Throughout this document, values are a machine-learned model's estimates of what the named functional would produce, not calculations or measurements. Some random noise has been added.

Result for W (110) deposited over silicon at a dose of 5.4e14 cm^-2 on ZrO2 (110) (polar orthorhombic hafnia structure) (remark: not checked against measurements), ML-estimated r2SCAN meta-GGA level, relaxed separation work (lower of the values for leaving the impurity on the film or on the substrate): 1.29 J m⁻².
In ML-estimated r2SCAN meta-GGA, the dopant segregation energy (positive if the dopant prefers the semiconductor interior to every interface site) associated with a substitutional zinc atom placed at the YZn3 (relaxed from COD 2106397)-on-Si (110) interface (remark: an idealized interface) is -1.3 eV.
Note on a layer of K (110) on a substrate of Ta-terminated TaN (0001) (tungsten carbide structure) with sulfur at 2.50 monolayer coverage sandwiched between them (remark: not checked against measurements): relaxed work of adhesion with ML-estimated r2SCAN meta-GGA is about 1.4 J m⁻².
For reference, the ML-estimated HSE06 hybrid DFT pair binding energy (neutral pair from neutral constituents, energy cost of separating the pair) for a complex of a substitutional Ni impurity and a substitutional N impurity in Ge is 1.5 eV.
Next is the RuAl (110)/ReB2 (10-10) (rhenium diboride structure) stack with 6.5e14 atoms/cm² of carbon between the layers (remark: this method has passed no lab check, and failed one on pairs that react), where ML-estimated r²SCAN+rVV10 puts the relaxed work of separation (impurity left on the energetically preferred surface) at about 3.68 J m⁻².
The ML-estimated r2SCAN meta-GGA data give the interfacial segregation energy (energy at the preferred interface site, taking the semiconductor interior as zero) for an interface between LaSi and Ge (001) containing an interstitial scandium atom (remark: an idealized interface) as -2.20 eV.
Entry for an extra zinc atom between lattice sites where Nb meets Si (110) (remark: an idealized interface): ML-estimated r2SCAN meta-GGA dopant segregation energy (positive if the dopant prefers the semiconductor interior to every interface site) = about -1.75 eV.
For reference, the ML-estimated r²SCAN+rVV10 film-substrate work of separation (including relaxation, with the impurity remaining on the surface where it is more stable) for a film of Sr (001) on Ti-terminated TiB2 (0001) (aluminium diboride structure) with nitrogen at 9.9 atoms per nm² at the interface (remark: this method has passed no lab check, and failed one on pairs that react) is 2.29 J m⁻².
According to ML-estimated HSE06 hybrid DFT, the complex binding energy for neutral pair from neutral constituents (positive = bound) for a sodium-on-germanium substitution complexed with a calcium-on-germanium substitution in zincblende Si₀.₅Ge₀.₅ (compositionally ordered alloy) equals 2.95 eV.
The entry for palladium at an interstitial site bound to a complex of one vacancy and one Mg on adjoining lattice sites in diamond cubic Si (Fd-3m) records the ML-estimated HSE06 hybrid DFT attachment energy (one extra neutral interstitial joining a neutral cluster, positive if bound) as about 3.2 eV.
The ML-estimated r2SCAN meta-GGA data give the dopant segregation energy (best interface site relative to the semiconductor interior, negative if the interface is preferred) for an extra tungsten atom between lattice sites located at the Si (111)/Pt boundary (remark: an idealized interface) as -2.8 eV.
